Machine-learning estimates, not calculations

| compound | space group | case | theory | remark | result |
|---|---|---|---|---|---|
| cubic Sc2O3 | Ia-3 | Ag on Sc's site next to Al on Sc's site | estimated DFT-HSE06 | - | binding energy (isolated defects minus complex) for Ag_Sc (q = +1) + Al_Sc (q = 0) ⇌ (Ag_Sc-Al_Sc) (q = +1) 0.72 eV |
| rhombohedral LaAlO3 | R-3c | N on O's site next to interstitial Cr | ML-predicted DFT-HSE06 | shallow levels aren't counted | (7+/6+) transition level above the valence band 0.22 eV |